# Neural-network predictions for real and hypothetical materials

With ML-DFT-r2SCAN, we obtain for Ta3Ca on amorphous ZrO2 (remark: a learned potential made the glass) a unrelaxed work of separation of 3.0 J/m².

Calculations on MgRu on amorphous HfSiO4 with ML-DFT-r2SCAN (remark: a learned potential made the glass) yield a unrelaxed work of separation of 1.5 J/m².

With ML-DFT-r2SCAN, we obtain for amorphous HfO2 with a crystalline HfTi overlayer (remark: a learned potential made the glass) a unrelaxed work of separation of 4.3 J/m².

With ML-DFT-r2SCAN, we obtain for amorphous HfO2 with a MnFe overlayer (remark: a learned potential made the glass) a unrelaxed work of separation of 2.7 J/m².

With ML-DFT-r2SCAN, we obtain for amorphous ZrO2 with an In3Zr overlayer (remark: a learned potential made the glass) a unrelaxed work of separation of 1.0 J/m².

With ML-DFT-r2SCAN, we obtain for amorphous Al2O3 with a largely disordered YV overlayer, interfacial oxygen 7 nm⁻² (remark: a learned potential made the glass) a unrelaxed work of separation of 2.9 J/m².

With ML-DFT-r2SCAN, we obtain for amorphous Al2O3 with a crystalline YZrN2 overlayer (remark: a learned potential made the glass) a unrelaxed work of separation of 1.9 J/m².

Calculations on amorphous ZrO2 with an InOs overlayer, interfacial oxygen 4.5 nm⁻² with ML-DFT-r2SCAN (remark: a learned potential made the glass) yield a unrelaxed work of separation of 2.1 J/m².